Predictions of a model fitted to DFT for possibly hypothetical materials (not calculations)

[ML-r2SCAN shifted to the HSE06 gap] Sr5Bi2Sb2 in Cmce: long-wavelength refractive-index anisotropy = 0.187
[ML-r2SCAN shifted to the HSE06 gap] Cs₂Rb₄Mg₃O₆ in Imm2: long-wavelength refractive-index anisotropy = 0.0237
[ML-r2SCAN shifted to the HSE06 gap + spin-orbit coupling] Rb3IrF6 in C2/m: long-wavelength refractive-index anisotropy = 0.0049
[ML-r2SCAN shifted to the HSE06 gap] Ca₁₀(PO₄)₆Se in P3̄: long-wavelength refractive-index anisotropy = 0.0081
[ML-r2SCAN+U shifted to the HSE06 gap] GeCoF₆ in P1̄: long-wavelength refractive-index anisotropy = 0.0063
[ML-r2SCAN+rVV10 shifted to the HSE06 gap] BaGa2SnSe6 in P1: long-wavelength refractive-index anisotropy = 0.094
[ML-r2SCAN shifted to the HSE06 gap] LiLuF₄ in P2₁/c: long-wavelength refractive-index anisotropy = 0.0187
[ML-r2SCAN shifted to the HSE06 gap + spin-orbit coupling] K₂PaNp₂S₆ in C2/m: long-wavelength refractive-index anisotropy = 0.48